a-Ca51Zr27Cu12Ti10 (at.%)
functional: ML-r²SCAN
remark: a learned potential made the glass; the modulus is about 15% above a fully relaxed glass's
Young's modulus E: 26.7 GPa

body-centered cubic V, single aluminum impurity atom
functional: ML-r²SCAN
solution energy relative to the elemental solute: -0.75 eV

Pb3 Si1 Te3 (space group C2/m)
functional: ML-HSE
predicted bandgap energy: 0.45 eV

ordered Hg0.5Mg0.5Se (space group Pmn2_1), (100)-oriented surface, from the bulk band edges
functional: ML-r2SCAN+rVV10
ionization potential: 5.87 eV

melt-quenched amorphous (HfO2)0.671(Ta2O5)0.22(SiO2)0.11
functional: ML-r2SCAN+rVV10
remark: a learned potential made the glass
Young's modulus E: 117 GPa

Hf2 K2 O5 (space group Cmme)
functional: ML-DD-r2SCANH
predicted bandgap energy: 7.10 eV

melt-quenched amorphous C91O9 (at.%, 2.292 g/cm3)
functional: ML-r2SCAN+rVV10
remark: a learned potential made the glass
Young's modulus E: 261 GPa

Fm-3m Ag(111)/P6_3mc AlN(11-20) stack
functional: ML-r2SCAN+rVV10
remark: this method failed a lab check
interfacial work of separation: 1.15 J m⁻²